These calculated values have been blurred a little, so none is exact.

According to approximate HSE06 + spin-orbit coupling, the E_seg relative to the bulk for B substituting for Si in atomic layer 2 of the interface between amorphous Ti0.50Si0.50 and Si (site 4, coordinated by 3 Ti and 3 Si, sample 14) equals -0.53 eV.
Note on sample 3 of the contact of amorphous Ni0.50Si0.50 on silicon with Si replaced by B at plane 1, site 1 (4 Si neighbours): E_seg relative to the bulk with approximate HSE06 (Ansatz, unrelaxed, k points: 3) is -0.26 eV.
Density functional theory with approximate HSE06 + spin-orbit coupling puts the E_seg relative to the bulk for S in a void of the film (site 1, with 4 Ti, 2 Ge and 1 Si as neighbours) at a contact of amorphous Ti0.62(Si,Ge)0.38 on Si0.5Ge0.5, sample 4 at about -2.69 eV.
When sample 1 of the contact of amorphous Ti0.50Si0.50 on silicon with Si replaced by Ga at plane 3, site 2 (4 Si neighbours) is treated with approximate r²SCAN (Ansatz, unrelaxed), the E_seg relative to the bulk is -0.60 eV.
The approximate HSE06 (VASP, unrelaxed) functional places the E_seg relative to the bulk for sample 3 of Si0.5Ge0.5 contacted by amorphous Ti0.50(Si,Ge)0.50 with the Si atom at site 1 of plane 4 (adjacent to 1 Ge and 3 Si) replaced by Al at about 0.0 eV.
